In0.1875Ga0.8125As0.5625P0.4375/In0.4375Ga0.5625As0.25P0.75 on In0.875Al0.125P(001) by ML-HSE06 + spin-orbit coupling => estimated band gap Eg of In0.4375Ga0.5625As0.25P0.75 1.31 eV
InxGa1−xAs (x = 0.4375)/GaAs heterojunction (substrate: Ge(110)) by ML-HSE06 + spin-orbit coupling => estimated band gap Eg of GaAs 1.31 eV
ZnTe/InP on InP(001) by ML-HSE06 + spin-orbit coupling => estimated band gap Eg of InP 1.40 eV
Si1−xGex (x = 0.625)/AlAs heterojunction (substrate: Si(001)) by ML-HSE06 + spin-orbit coupling => estimated band gap Eg of AlAs 1.43 eV